Calculated results with some random noise added

Calculations on an extra, interstitial H atom paired with a H atom at an interstitial site in α-Al2O3 with approximate HSE06 yield an energy of the +2/0 transition below the conduction band bottom of 4.39 eV. Calculations on Si on Ge moving with a neighbouring V_Ge [-4] in GeO2 in P42/mnm (rutile) with approximate r2SCAN yield a kinetic barrier to long-range diffusion (along [0 0 1]) of 2.54 eV. Calculations on a vacancy of Ge next to a vacancy of Si in SiGe, ordered as zinc blende (the real alloy is random) with approximate HSE06 (remark: v_Ge–v_Si can rearrange into a lower defect) yield a -2/-3 ionization level above the VBM of 1.39 eV. Calculations on substitutional Ga on the Sn site as a nearest neighbour of Ta at a site normally held by Sn in rutile SnO2 in P42/mnm with approximate HSE06 yield a binding energy of the complex formed via Ga_Sn(0) + Ta_Sn(+1) → Ga_Sn–Ta_Sn(+1) of 0.4 eV. With approximate HSE06, we obtain for the nearest-neighbour configuration of a vacancy left by a missing Y atom and the Si-on-Y substitution in cubic Y2O3 in Ia-3 (remark: the host may rearrange around Si_Y–v_Y(+1)) a transition level below conduction band (+1/-2) of 3.89 eV. Calculations on Sc on Hf's site next to Ti on Hf's site in HfZrO4 in Pc (an ordered alloy) with approximate HSE06 yield a transition level above valence band (-2/-3) of 4.85 eV. Calculations on the nearest-neighbour configuration of F on the O sublattice and an extra N atom between lattice sites in m-HfO2 with approximate HSE06 (remark: F_O–N_i can rearrange into a lower defect; N_i can rearrange into a lower defect) yield a fixed-charge binding energy for F_O(+1) + N_i(-1) → F_O–N_i(0) of 0.88 eV. Calculations on the first-neighbour pair formed by one B atom in place of a host Si atom and C on the O sublattice in α-quartz SiO2 with approximate HSE06 yield a E_B (neutral) of 3.74 eV. With approximate HSE06, we obtain for the Al_Zn-V_Ga pair in InGaZnO4 in P2/m (an ordered alloy) (remark: the host may rearrange around Al_Zn–v_Ga(+1); Al_Zn–v_Ga can rearrange into a lower defect; the host may rearrange around v_Ga(0); v_Ga can rearrange into a lower defect) an association energy for Al_Zn(+1) + v_Ga(0) → Al_Zn–v_Ga(+1) of 0.9 eV. With approximate HSE06, we obtain for a nearest-neighbor pair of the indium vacancy and tin in place of one indium atom in CuAu-I ordered InGaAs2 (an ordered alloy) (remark: Sn_In–v_In can rearrange into a lower defect; v_In can rearrange into a lower defect) a fixed-charge binding energy (q = -1) of 0.65 eV. Calculations on N_Se bound to a nearest-neighbour Se vacancy in the +1 charge state in ZnSe (zinc-blende) with approximate r2SCAN yield a migration barrier (in all three dimensions) of 2.22 eV. Calculations on a complex of Mg on the B site and Si in place of one B atom in hexagonal BN with approximate HSE06 yield a (+2/+1) level measured from the valence band maximum of 0.49 eV.